These calculated values have been blurred a little, so none is exact.

Going by approximate r2SCAN with HSE06 band edges, the hole barrier for Co2Si on a 6H-SiC(000-1) substrate (remark: this method failed its lab check) should be about 1.89 eV.
With the approximate r2SCAN (Ansatz, unrelaxed, k points: 2, spin orbit: False) functional, the shift of the electron barrier for Sn for Si in plane 3 (site 1, with 1 Ge and 3 Si as neighbours) at a contact of amorphous Ti0.50(Si,Ge)0.50 on Si0.5Ge0.5, sample 13 works out to about -0.07 eV.
For reference, the approximate r2SCAN+rVV10 work of separation for cubic BP(110) grown on TiO2(101) (I4_1/amd) is 0.82 J/m².
Modelling a substitutional tin impurity at the hafnium site complexed with a substitutional fluorine impurity at the oxygen site in monoclinic hafnia with approximate HSE06 hybrid DFT, one finds that the metastable transition level below conduction band (+1/0) is 1.7 eV.
The table lists the approximate HSE06 hybrid DFT metastable transition level below conduction band (+1/0) for the oxygen vacancy complexed with a substitutional silicon impurity at the yttrium site in bixbyite yttria as about 0.7 eV.
When Be in place of Ge at the interface of GaAs on Ge(001) (1.55×10¹⁴ per cm²) is treated with approximate HSE06 hybrid DFT, the segregation energy (from the interior of Ge) is -0.65 eV.
In the approximate HSE06 (VASP, unrelaxed) description of the P-doped a-Ti0.50(Si,Ge)0.50 contact on Si0.5Ge0.5 (wide sample 2, dopant on Ge site 7 in layer 1, coordination 3 Ti + 1 Ge + 2 Si), the shift of the electron barrier is about -0.1 eV.
Entry for a substitutional tellurium impurity complexed with a substitutional aluminum impurity in silicon: approximate HSE06 hybrid DFT transition level above valence band (+1/0) = 0.69 eV.
If approximate HSE06 hybrid DFT is used for interstitial hydrogen complexed with a substitutional lanthanum impurity at the zirconium site in monoclinic zirconium dioxide (#14) (remark: the host may rearrange around La_Zr–H_i(+2)), the resulting transition level above valence band (+2/+1) is about 0.53 eV.
For gold containing dissolved zinc at 450 kelvin, the approximate r2SCAN meta-GGA segregation energy at the deepest site is about 0.0 eV.
Evaluating the segregation energy per defect for a (10-11) GB in Ru missing one atom each at its spacious site and its tight site with approximate r2SCAN meta-GGA gives about -2.80 eV.
The approximate r2SCAN meta-GGA value of the upper bound on the migration barrier (in all three dimensions) for vacancy-mediated scandium diffusion on the lanthanum sublattice in hexagonal lanthana (#164, q = -3) is 1.73 eV.
Within the approximate HSE06 hybrid DFT approximation, the binding energy (positive if they attract) (between neutral defects) for a substitutional carbon impurity at the nitrogen site complexed with a substitutional carbon impurity at the nitrogen site in beta-silicon nitride takes the value 2.7 eV.
Estimated binding energy (positive if they attract) (between neutral defects) for interstitial hydrogen complexed with a substitutional indium impurity at the gallium site in monoclinic gallium(III) oxide (approximate HSE06 hybrid DFT): -0.07 eV.
Density functional theory with approximate r2SCAN+rVV10 puts the work of separation for hexagonal Ti5Si3(0001) grown on tetragonal MoO2(100) at 4.0 J/m².
The approximate r2SCAN (Ansatz, on a learned potential's structure, coarse mesh) value of the segregation energy per defect for a Σ11(332) grain boundary in Rh, second form, with C in hole 1 and H in hole 2 and S for its roomy atom and C for its tight atom is about -0.12 eV.
For R-3m SrSn2As2(0001) on R3m ZrCl2(0001) (remark: this method failed a lab check: a barrier's change between two metals on one substrate), the hole barrier at the approximate r2SCAN+rVV10 with HSE06 band edges level of theory is 0.70 eV.
Checked the approximate r2SCAN meta-GGA segregation energy (from the interior of Si) for Pb_Ge or Pb_Si at the Si0.75Ge0.25/Si(001) interface (at a coverage of 0.84 × 10¹⁴ atoms cm⁻²) (remark: the alloy is an ordered stand-in) and got -0.01 eV.
